Compound & Space group & Case & Functional & Remark & Result \\
\hline
LuCuGe & I4/mmm & (101) surface & an ML model of the study of adsorption in HSE06+D4 (starting from r2SCAN's structures) & - & ΔE_O* (HSE06+D4) -1.98 eV \\
Ba2Zn2N2O & #12 & - & ML-r2SCAN & - & modulus of elasticity in shear 34.8 GPa \\
MgMo2O7 & #14 & Zn interstitial & an ML model of the study of a defect (r2SCAN, against HSE06's band edges) & further charges may be stable & defect formation energy for a midgap Fermi level, minimized over the allowed atomic chemical potentials 1.31 eV \\
bilayer Ta2NiS6 & - & - & ML-r2SCAN+rVV10 & this method failed a lab check & interlayer separation energy 0.328 J/m2 \\
ScZr2Pd & #139 & - & ML-r2SCAN & - & estimated band gap 0.00 eV \\
Sc7Cl12 & R3 & - & ML-r2SCAN & - & optical dielectric constant 6.83 \\
Ti2Pd8P & Immm & - & ML-r2SCAN & - & ΔEf -0.61 eV/atom \\
Si0.1Sb0.21S0.69 glass & - & - & an ML model of a learned potential & - & dens. 3.01 g/cm3 \\
NiAl (110)/Sn-terminated Ti2SnC (0001) (211 MAX type) stack & - & - & ML-r2SCAN+rVV10 & this method failed a lab check & work of separation (WoS) 2.08 J/m2 \\
Ba4GeSiSe8 & #26 & Al incorporated on the Ge sublattice & ML-HSE06 & further charges may be stable & E(+/0) - E_VBM 0.31 eV \\
Zn3WN4 & Pmn21 & Ho on Zn's site & ML-r2SCAN with HSE06 band edges & further charges may be stable; 4f levels left out & E(+/0) - E_VBM 3.28 eV \\
PaTlSiTeSe3 & Pc & - & ML-r2SCAN and r2SCAN+rVV10 & - & optical dielectric constant 8.5 \\